Surrogate-model predictions

At the ML-r2SCAN meta-GGA level, cubic Ta2NiRu (Fm-3m) shows a shear modulus of 50 GPa.

At the ML-r2SCAN+rVV10 level, amorphous (TiO2)0.83(La2O3)0.17 (remark: a learned potential made the glass) shows a Young's modulus of 106 GPa.

At the ML-RPBE level, the (10-1) surface of W11Hf5 (Pm) shows an adsorption energy of H by RPBE of -0.9 eV.

According to ML-r2SCAN meta-GGA, Ca-doped Al at 650 K has a free energy of segregation to grain boundaries of -1.1 eV.